crystal	space group	theory	log moment slope with log volume
zinc manganese indium selenide ZnMnIn$_{4}$Se$_{8}$	No. 8	ML-r2SCAN+rVV10	0.02
CdCr$_{3}$(PSe$_{4}$)$_{4}$	No. 6	ML-r2SCAN+U	0.21
manganese indium nitride Mn$_{7}$InN$_{2}$	No. 123	ML-r2SCAN	0.68
scandium ruthenium silicide ScRu$_{4}$Si$_{2}$	No. 58	ML-r2SCAN	4.81